# Machine-learning estimates for real and hypothetical materials (not first-principles results)

With ML-DFT (r2SCAN), we obtain for KSi(P2O7)F (P2_1) an electronic permittivity of 2.32.
With ML-DFT (r2SCAN), we obtain for SnGe5Si (C2) an electronic permittivity by r2SCAN of 16.7.
Calculations on Na2Zr(IO3)6 (R32) with ML-DFT (r2SCAN) yield an electronic permittivity of 3.79.
Calculations on Cs2CdP2O7 (Pnma) with ML-DFT (r2SCAN) yield an electronic permittivity by r2SCAN of 2.58.
Calculations on Sr2Ti(BF4)2F6 (P1) with ML-DFT (r2SCAN) yield an electronic permittivity by r2SCAN of 2.11.
With ML-hybrid DFT (HSE06), we obtain for C13H8F2O (C2/c) an electronic permittivity of 2.90.
With ML-DFT (r2SCAN), we obtain for RaBeF4 (Pnma) an electronic permittivity of 2.22.
Calculations on NH4Si(NH3)S(PS4) (P2_1) with ML-r2SCAN+U+rVV10 and HSE06 yield an electronic permittivity of 3.62.
Calculations on ZnBeC2N4 (Pmn2_1) with ML-DFT (r2SCAN) yield an electronic permittivity by r2SCAN of 3.88.
With ML-DFT (r2SCAN), we obtain for Ca3B2S6 (R-3m) an electronic permittivity by r2SCAN of 4.28.
With ML-hybrid DFT (HSE06), we obtain for ordered K0.5Na0.5CuTe0.5S0.5 (Pmmn) an electronic permittivity of 4.81.
Calculations on ZnSbAsO6 (P4/mnc) with ML-DFT (r2SCAN) yield an electronic permittivity by r2SCAN of 4.22.
Calculations on antimony sesquioxide (Sb2O3) (Cmmm) with ML-r2SCAN and r2SCAN+rVV10 yield an electronic permittivity of 4.70.
With ML-DFT (r2SCAN), we obtain for Ba3TiTa4O15 (P4mm) an electronic permittivity by r2SCAN of 4.82.
Calculations on BaY2PdO5 (P4/mbm) with ML-hybrid DFT (HSE06) yield an electronic permittivity of 4.66.
With ML-DFT (r2SCAN), we obtain for NaSr4Al3(BO3)6 (R-3) an electronic permittivity by r2SCAN of 2.77.
Calculations on Na2NpN3 (C2/m) with ML-hybrid DFT (HSE06) yield an electronic permittivity of 6.59.
Calculations on AgCu2PS4 (Pmn2_1) with ML-DFT (r2SCAN) yield an electronic permittivity by r2SCAN of 7.68.
Calculations on P4SN6 (Pnnm) with ML-hybrid DFT (HSE06) yield an electronic permittivity of 3.72.
With ML-DFT (r2SCAN), we obtain for NaLiSe (P4/nmm) an electronic permittivity of 4.02.
With ML-DFT (r2SCAN), we obtain for Ca4MgAl10C10 (C2/m) an electronic permittivity by r2SCAN of 7.74.
With ML-DFT (r2SCAN), we obtain for CaGa2SiO6 (C2/c) an electronic permittivity of 3.03.
Calculations on MgCaGe2O6 (R3) with ML-HSE06, on the structure from r2SCAN+U yield an electronic permittivity of 3.38.
Calculations on La7Ag8InO16 (Cm) with ML-B3LYP yield an electronic permittivity of 4.20.
Calculations on Cs3CaH5 (P4/mbm) with ML-DFT (r2SCAN) yield an electronic permittivity of 2.99.
With ML-r2SCAN+U and HSE06, we obtain for Ra2CePtO6 (P-3m1) an electronic permittivity of 4.84.
With ML-DFT (r2SCAN), we obtain for PtTi2RuO8 (P2/m) an electronic permittivity by r2SCAN of 10.2.
With ML-r2SCAN0, we obtain for Rb2Pb4O9 (P6_3/m) an electronic permittivity of 3.94.
With ML-DFT (r2SCAN), we obtain for Al2O2Se (P6_3/mmc) an electronic permittivity of 4.81.
With ML-r2SCAN and r2SCAN+rVV10, we obtain for Cu2Ge3Te4 (C2/m) an electronic permittivity of 31.5.
Calculations on CdHgB8O14 (Cmm2) with ML-DFT (r2SCAN) yield an electronic permittivity by r2SCAN of 3.38.
With ML-hybrid DFT (HSE06), we obtain for Nd3Ti4O12 (Pnma) an electronic permittivity of 5.66.